These calculated values have been blurred a little, so none is exact.

The E(+1/0) - E_VBM that approximate PBE0 assigns to Al on Zn's site next to a vacancy of Zn in wurtzite ZnO (P63mc) is about 1.1 eV.
The approximate r2SCAN result for the E(+2/0) - E_VBM of As on Si's site next to interstitial H in zinc-blende SiGe (F-43m, an ordered alloy) (remark: As_Si–H_i(0) can rearrange into a lower defect; As_Si–H_i can rearrange into a lower defect) is -0.4 eV.
Checked the approximate HSE06 with spin–orbit coupling ΔEc (Hg₀.₅₆₂₅Mg₀.₄₃₇₅S relative to MgS₀.₅₆₂₅Te₀.₄₃₇₅) for a MgTe₀.₄₃₇₅S₀.₅₆₂₅/Mg₀.₄₃₇₅Hg₀.₅₆₂₅S heterostructure, coherently strained to (001)-oriented InP and got -1.60 eV.
The entry for a defect pair of a substitutional C impurity at the N site and a substitutional Ti impurity at the Al site (C_N–Ti_Al) in wurtzite aluminum nitride records the approximate HSE06 E(+1/0) - E_VBM as 0.74 eV.
If you need the ΔEv (PbSnO₃ relative to KNbO₃) for a PbSnO₃/KNbO₃ heterostructure, coherently strained to (001)-oriented KNbO₃, approximate dielectric-dependent hybrid with spin–orbit coupling gives 0.5 eV.
System: Pt in Pd at 500 K; functional: approximate r2SCAN; free energy of grain boundary segregation: about -0.1 eV.
Based on approximate r²SCAN (VASP, relaxed), the segregation energy ΔE_seg vs. bulk for a-Co₀.₅₀Si₀.₅₀/Si interface model 1 with P_Si in plane 4 (site 2, 4 Si in the first shell) is estimated at -0.60 eV.
Note that the approximate r2SCAN energy to transfer the dopant from the Al₀.₂₅Ga₀.₇₅As interior to the interface for interstitial Cu at the Al₀.₂₅Ga₀.₇₅As/GaAs(001) interface (1.56 x 10^14 cm^-2) is about 0.0 eV.
We report the approximate r²SCAN+rVV10 with HSE06 band edges hole Schottky barrier for the Ni₂B(101) (I4/mcm)/BaMg₂As₂(0001) (P3̄m1) interface (remark: this method failed a lab check: a barrier's change between two metals on one substrate) as about 1.17 eV.
Note that the approximate r2SCAN energy change on moving the impurity from bulk silicon to the interface for Al in place of Ge or Si at the interface of Ge on Si(110) (0.8×10¹⁴ per cm²) is about -0.53 eV.
Our approximate r²SCAN+rVV10 with HSE06 band edges estimate of the ΔEc (BiOCl relative to GeH) for a BiOCl/GeH heterobilayer is about -1.3 eV.
With exchange and correlation described by approximate HSE06, the 3D migration barrier for interstitial O diffusion in zinc blende ZnTe (F4̄3m, q=-2) is about 1.77 eV.
Approximate r2SCAN predicts the metastable E(−1/−2) - E_VBM for a defect pair of a substitutional B impurity at the Si site and H at an interstitial site (B_Si–Hᵢ) in hafnon (hafnium silicate) to be 4.3 eV.
Result for a defect pair of a substitutional Cu impurity at the Zn site and a substitutional Sn impurity at the Zn site (Cu_Zn–Sn_Zn) in zincite (zinc oxide), approximate r2SCAN level, binding energy of the complex ((Cu_Zn-Sn_Zn) (q = +1) formed from Cu_Zn (q = 0) + Sn_Zn (q = +1), energy cost of separating the pair): about 0.60 eV.
Turning to Al on Zn's site next to a vacancy of Te in ZnTe (F-43m) (remark: the host may rearrange around Al_Zn–v_Te(0); Al_Zn–v_Te can rearrange into a lower defect), the approximate HSE06 metastable E(+1/0) - E_VBM amounts to about 1.61 eV.
The E(−1/−2) - E_VBM obtained with approximate HSE06 for Sn on In's site next to a vacancy of In in CuAu-I ordered InGaAs2 (P-4m2, an ordered alloy) (remark: Sn_In–v_In can rearrange into a lower defect) is about 0.57 eV.
In this work, the E(0/−2) - E_VBM for a defect pair of a substitutional Cl impurity at the O site and a substitutional N impurity at the O site (Cl_O–N_O) in α-alumina (R3̄c) (remark: the host may rearrange around Cl_O–N_O(-2); at or just beyond a band edge in HSE06) at the approximate PBE0 level is 8.35 eV.
